Surrogate-model predictions

film of Fe3Al2Si4 (010) [Cmcm] on AlSb (110) [F-43m]; ML-predicted r²SCAN+rVV10 (remark: this method failed a lab check: work of separation); ideal work of separation: 1.7 J m⁻²
film of RbErS2 (0001) [R-3m] on Li2S (111) [Fm-3m]; ML-predicted r²SCAN+rVV10; ideal work of separation: 0.2 J m⁻²